Surrogate-model predictions for known or invented materials (not calculations):

an ML model of a learned potential predicts that amorphous Si28Sb8Te64 has a dens. of 4.5 g/cm³.
ML-PBEsol predicts that the (110) surface of Zr8Ga (space group C2/m) has an E_surf of 1.8 J m-2.
ML-r2SCAN predicts that Ac3Mg3Sc6Sn3O22 (space group C2/m) has an elastic shear modulus of 83 GPa.
ML-r2SCANh predicts that V9Te9IBr2 (space group Cmce) has a static ε_r of 11.
ML-r2SCAN and r2SCAN+rVV10 predicts that BiSbSe3 (space group P21) has a static ε_r of 39.
ML-r2SCAN+rVV10 gives amorphous silicon yttrium lithium oxide (Si0.58Y0.23Li0.19O1.6) (remark: a learned potential made the glass) a Young's modulus E of 78 GPa.
ML-r2SCAN gives the (02-21) surface of Sc4Au3Sn (space group R-3m) an E_surf of 1.2 J m-2.
ML-r2SCAN predicts that the amorphous SiO2/HfO2 interface modified by an oxide layer of 75 at.% Be and 25 at.% Sr on a cation basis (remark: a learned potential made the glass; this method failed a lab check; the HfO2 is largely crystalline) has a change in threshold voltage of -0.31 V.